These calculated values have been blurred a little, so none is exact.

Within the approximate r2SCAN approximation, the substitutional impurity energy on the gallium site in the bulk region of GaN, referenced to the principal interface site for Mg in place of Ga or In at the interface of In0.25Ga0.75N on GaN(0001) (2.85×10¹⁴ per cm²) takes the value about 0.05 eV.
In approximate r²SCAN+rVV10 with HSE06 band edges, the hole Schottky barrier associated with P63/mmc Pr(0001) on C2/m Zn2V2O7(021) (remark: this method failed a lab check: a barrier's change between two metals on one substrate; 4f levels left out) is 3.11 eV.
Turning to N substituting for Ge or Si at the Si/Si0.75Ge0.25(001) interface (1.66 x 10^14 cm^-2) (remark: another sort of site lies lower; the alloy is an ordered stand-in; a nearly equal site gives another shift), the approximate HSE06 interfacial segregation energy relative to bulk Si0.75Ge0.25 amounts to about -0.05 eV.
The table lists the approximate r2SCAN 3D migration energy barrier E_m for Ta migration by the interstitial mechanism in GeO2 (P42/mnm, rutile, charge +5) (remark: r2SCAN's barrier changed by -0.85 eV from the smaller supercell to the larger, so it may not be converged in the cell's size; In r2SCAN a form with the displaced host atom further from the guest, or the host further rearranged, lies up to 0.8 eV below the lowest compact form) as about 2.01 eV.
Modelling a nitrogen–strontium defect pair (N_{O}–Sr_{Hf}) in polar orthorhombic hafnium oxide (#29) with approximate r2SCAN, one finds that the binding energy E_b for N_{O} (q = +3) + Sr_{Hf} (q = -1) ⇌ (N_{O}–Sr_{Hf}) (q = +2) (> 0 is attractive) is 1.6 eV.
The approximate HSE06 number for the partition energy in Si0.5Ge0.5 relative to Si of In in place of Ge or Si at the interface of Si0.5Ge0.5 on Si(110) (1.19×10¹⁴ per cm²) (remark: the alloy is an ordered stand-in) is about -0.32 eV.
This section concerns a fluorine–vacancy defect pair (F_{O}–V_{Sn}) in tetragonal rutile tin dioxide (remark: the host may rearrange around F_O–v_Sn(0); F_O–v_Sn can rearrange into a lower defect; v_Sn(0) can rearrange into a lower defect; the host may rearrange around v_Sn(0); v_Sn can rearrange into a lower defect), whose binding energy E_b for neutral defects (> 0 is attractive) in approximate HSE06 is 2.84 eV.
Approximate r2SCAN puts the 3D migration energy barrier E_m for In migration by the vacancy mechanism in Si (Fd-3m, diamond-cubic, on Si's site, paired with a vacancy of Si, charge -1) (remark: In r2SCAN, at the lowest form, the triplet lies only +0.02 eV from the closed shell before it relaxes, and it has a path only in the smaller cell) at 2.33 eV.
